These calculated values have been blurred a little, so none is exact

polar orthorhombic HfO2, Zr on Hf's site next to a vacancy of Hf by approximate HSE06 (remark: Zr_Hf–v_Hf(0) has rearranged away from the named sites; the host may rearrange around Zr_Hf–v_Hf(0); Zr_Hf–v_Hf can rearrange into a lower defect; v_Hf(0) can rearrange into a lower defect; the host may rearrange around v_Hf(0); v_Hf can rearrange into a lower defect) -> pair binding energy (Zr_Hf(0) + v_Hf(0) → Zr_Hf–v_Hf(0)) 0.02 eV